Surrogate-model predictions

1. I4/mmm indium (101)/P63/mmc sodium antimonide (0001) interface: ML-predicted r2SCAN+rVV10 (remark: this method failed a lab check: work of separation) ideal work of separation 0.74 J/m²
2. Immm Sr2PdO3 (001)/P213 RuGe (100) interface: ML-predicted r2SCAN+rVV10 ideal work of separation 0.87 J/m²
3. P2/c lutetium tantalate (010)/Fm-3m mercuric fluoride (111) interface: ML-predicted r2SCAN+rVV10 ideal work of separation 1.38 J/m²
4. Pm-3n trivanadium silicide (100)/I-42m V3S (100) interface: ML-predicted r2SCAN+rVV10 ideal work of separation 4.87 J/m²
5. Pm-3m LaSn3(110) on Cmc21 ZrGeTe4(010): ML-predicted r2SCAN+rVV10 (remark: this method failed a lab check: work of separation) ideal work of separation 0.67 J/m²
6. Pm-3m lanthanum tristannide (100)/P21/c Ag2SiS3 (001) interface: ML-predicted r2SCAN+rVV10 (remark: this method failed a lab check: work of separation) ideal work of separation 1.18 J/m²
7. R-3m barium orthovanadate (01-12)/P21/c tricalcium tungstate (10-1) interface: ML-predicted r2SCAN+rVV10 ideal work of separation 1.29 J/m²
8. Pnma hafnium monosilicide (110)/F-43m gallium phosphide (100) interface: ML-predicted r2SCAN+rVV10 (remark: this method failed a lab check: work of separation) ideal work of separation 1.91 J/m²
9. Cc Cu2SiSe3 (010)/C2/m zinc pyrovanadate (021) interface: ML-predicted r2SCAN+rVV10 ideal work of separation 1.02 J/m²
10. Fm-3m platinum (110)/Fm-3m aluminum (100) interface: ML-predicted r2SCAN+rVV10 ideal work of separation 5.28 J/m²
11. Fd-3m LuIr2 (111)/P6322 nickel nitride (0001) interface: ML-predicted r2SCAN+rVV10 ideal work of separation 4.58 J/m²
12. cerium (111) on platinum silicide (111): ML-predicted r2SCAN+rVV10 (remark: this method has passed no lab check, and failed one on pairs that react) ideal work of separation 3.2 J/m²
13. P4/mmm platinum manganese (001)/C2/c zirconium molybdate (001) interface: ML-predicted r2SCAN+rVV10 (remark: this method failed a lab check: work of separation) ideal work of separation 2.22 J/m²
14. I4/mmm La2BiO2 (103)/P21/m hafnium triselenide (10-1) interface: ML-predicted r2SCAN+rVV10 (remark: this method failed a lab check: work of separation) ideal work of separation 0.89 J/m²
15. R-3m CaCN2(11-20) on Fm-3m RbF(100): ML-predicted r2SCAN+rVV10 ideal work of separation 0.56 J/m²
16. rhenium (0001) on baddeleyite-type hafnium oxide (−111): ML-predicted r2SCAN+rVV10 (remark: this method failed a lab check: a work of adhesion's change between two substrates) ideal work of separation 1.55 J/m²
17. P63/mmc Be(0001) on Immm Ti3B4(001): ML-predicted r2SCAN+rVV10 ideal work of separation 3.35 J/m²
18. aluminum (001) on calcium tungstate (112): ML-predicted r2SCAN+rVV10 (remark: this method failed a lab check: a work of adhesion's change between two substrates) ideal work of separation 0.62 J/m²
19. Fm-3m platinum (111)/P63/mmc magnesium (0001) interface: ML-predicted r2SCAN+rVV10 ideal work of separation 3.74 J/m²
20. P63/mmc cobalt (10-10)/I4/mmm NbPd3 (112) interface: ML-predicted r2SCAN+rVV10 ideal work of separation 4.08 J/m²
21. barium (110) on yttrium disilicate (110): ML-predicted r2SCAN+rVV10 (remark: this method failed a lab check: a work of adhesion's change between two substrates) ideal work of separation 0.81 J/m²
22. Pm-3m FeNi3 (110)/R-3m KHoS2 (10-14) interface: ML-predicted r2SCAN+rVV10 (remark: this method failed a lab check: work of separation) ideal work of separation 1.62 J/m²
23. C2/m niobium diarsenide (10-1)/P63/mmc Mo2GaC (0001) interface: ML-predicted r2SCAN+rVV10 ideal work of separation 3.22 J/m²
24. P63/mmc Ru(10-10) on P6/mmm YSi2(10-11): ML-predicted r2SCAN+rVV10 ideal work of separation 3.94 J/m²
25. F-43m TaRuSb (110)/Pnma gadolinium aluminate (001) interface: ML-predicted r2SCAN+rVV10 ideal work of separation 1.61 J/m²
26. P4/mbm Nb3Si2(110) on Cmcm ZrSi(001): ML-predicted r2SCAN+rVV10 ideal work of separation 3.58 J/m²
27. I4/mmm SrGa4(112) on Fd-3m Ti2C(100): ML-predicted r2SCAN+rVV10 ideal work of separation 2.37 J/m²
28. Im-3m molybdenum (111)/I4/mcm Ir3Si (001) interface: ML-predicted r2SCAN+rVV10 ideal work of separation 5.24 J/m²
29. P63/mmc terbium (10-11)/P-3m1 magnesium chloride (0001) interface: ML-predicted r2SCAN+rVV10 (remark: this method failed a lab check: work of separation) ideal work of separation 0.46 J/m²
30. Pnma SrNbO3 (010)/R32 nickel subsulfide (10-11) interface: ML-predicted r2SCAN+rVV10 ideal work of separation 1.93 J/m²
31. Pnma Pt2Ge3 (100)/R-3m RbHoS2 (11-20) interface: ML-predicted r2SCAN+rVV10 (remark: this method failed a lab check: work of separation) ideal work of separation 1.22 J/m²
32. Pm-3m Pd3Sn (110)/P63/mmc praseodymium (0001) interface: ML-predicted r2SCAN+rVV10 ideal work of separation 3.36 J/m²